Learned estimates of DFT results for possibly hypothetical materials

ML-r²SCAN+rVV10 with HSE06 band edges run on GeS2 in P21/c, S on Ge's site (remark: further charges may be stable) finished: (0/-) CTL below the CBM = 1.2 eV